Estimated by a model fitted to DFT

| Formula | Symmetry | System | Functional | Result |
|---|---|---|---|---|
| zinc-blende GaAs | - | Cl at a site normally held by As as a nearest neighbour of substitutional S on the As site | surrogate HSE06 | binding energy (positive if they attract) (Cl_As(0) + S_As(+1) → Cl_As–S_As(+1)) 0.34 eV |
| monoclinic ZrO2 | P21/c | 1NN complex of substitutional Sr on the Zr site with an extra Be atom between lattice sites | ML-estimated HSE06 | binding energy of the pair in charge state 0 1.16 eV |
| rutile GeO2 | - | Lu on Ge's site next to Ti on Ge's site | ML-predicted HSE06 | fixed-charge binding energy for Lu_Ge(-1) + Ti_Ge(0) → Lu_Ge–Ti_Ge(-1) 0.11 eV |
| 4H-SiC | - | I at a Si site next to a N_i interstitial | ML-predicted HSE06 | binding energy (positive if they attract) (I_Si(0) + N_i(-1) → I_Si–N_i(-1)) 1.05 eV |
| zinc-blende InP | - | Sr substituting for In beside Ca in place of one In atom | ML-estimated HSE06 | energy gain upon Ca_In(-1) + Sr_In(+1) → Ca_In–Sr_In(0) 0.39 eV |
| hexagonal GaN | - | nearest-neighbor pair of interstitial lithium and silver on the gallium site | ML-HSE06 | binding energy of the complex formed via Ag_Ga(-1) + Li_i(+1) → Ag_Ga–Li_i(0) 0.88 eV |
| ZrSiO4 | I41/amd | C_O substitution next to In on the Si site | ML-HSE06 | binding energy (Fermi level at mid-gap) 0.97 eV |
| bulk 2H-WSe2 | - | Ge atom occupying a W site paired with substitutional P on the W sublattice | surrogate HSE06 | binding energy (Fermi level at mid-gap) -0.08 eV |